# Properties predicted by machine learning for materials that may not exist (not simulated directly)

monoclinic Ag2ZnSnSe2S2 (C2); ML-r2SCAN and r2SCAN+rVV10; ε∞ 7.9
single-layer ZrS3 contacted by Re(0001); ML-r2SCAN+rVV10; work per unit area to rigidly separate the interface 3.4 J m-2
monoclinic Na2FeS3 (P2_1); ML-r²SCAN; electronic contribution to the dielectric constant from r2SCAN 7.1
cubic Pd2Sc2O7 (Fd-3m); ML-r²SCAN; modulus of rigidity (G) 115 GPa